We used a machine-learned model to estimate what the named method would give for every value below; these are not calculations or measurements. Some random noise has been added.

System: a copper interstitial adjacent to a substitutional fluorine atom in diamond cubic Si (Fd-3m); functional: ML-predicted HSE06; binding energy (energy cost of separating the pair) for neutral pair from neutral constituents: 2.5 eV.
Based on ML-predicted HSE06, the pair binding energy (> 0 is attractive) for neutral defects for the Sb-Na pair (SbSi–NaSi) in diamond cubic elemental silicon is estimated at 1.63 eV.
Going by ML-predicted HSE06, the binding energy of the complex (positive = bound) for neutral pair from neutral constituents for a Nb(Ge)-Sᵢ pair in Ge should be 1.73 eV.
The predicted dopant segregation energy for the aluminum-on-Ge substitution at the buried interface of Zr (hcp)-covered Ge(111) (remark: an idealized interface), using ML-predicted r2SCAN, is -0.65 eV.
With the ML-predicted r2SCAN functional, the dopant segregation energy (best interface site relative to the semiconductor interior, negative if the interface is preferred) for the tellurium-on-Si substitution at the interface of ScB2 (relaxed from COD 1510831) on Si(100) (remark: an idealized interface) works out to about -2.04 eV.
Within the ML-predicted HSE06 approximation, the incremental interstitial binding energy for the Mo_i defect attached to a single ZnV defect in diamond-cubic Ge (Fd-3m) (remark: all defects neutral) takes the value 2.66 eV.
For arsenic on a host lattice site at the buried interface of ReSi (relaxed from COD 4124670)-covered Si(111) (remark: an idealized interface), the interface segregation energy (referenced to the dopant inside the semiconductor, negative if the best interface site attracts it) at the ML-predicted r2SCAN level of theory is -0.4 eV.
The value we adopt for the ML-predicted r2SCAN+rVV10 work of separation after relaxation of PdCoO2(01-12) coated with Sb(0001), with chlorine at an areal density of 5.8 nm^-2 at the boundary (remark: this method has passed no lab check, and failed one on pairs that react) is 0.9 J m⁻².
With exchange and correlation described by ML-predicted HSE06, the pairing energy (neutral defects, positive if bound) for the Fe$_{\mathrm{Si}}$–Au$_{\mathrm{i}}$ center in zinc-blende Si$_{0.5}$Ge$_{0.5}$ (F$\bar{4}$3m, cubic, an ordered alloy) is 2.21 eV.
